# Predictions of a model fitted to DFT

ML-hybrid DFT (HSE06) gives a (1-10) slab of Cu2Mg(PO4)2 (No. 1) (from the bulk band edges) an ionisation energy of 8.33 eV.
ML-DFT (r2SCAN) predicts that a neutral missing Nd atom (VNd) in NaNdPdO3 (No. 12) (Nd-rich) has an energy of formation of 10.49 eV.
ML-hybrid DFT (HSE06) gives an Al dopant on a Zn site (AlZn) in ordered Cd0.5Zn0.5Te (No. 8) (remark: further charges may be stable) a (+/0) defect level above the top of the valence band of 1.83 eV.
ML-r2SCAN with HSE06 band edges gives a vanadium dopant on a Pd site in Ag2PdF4 (No. 139) (in the growth that favours it most) (remark: further charges may be stable) an energy of defect formation with the Fermi level at the gap centre of 2.65 eV.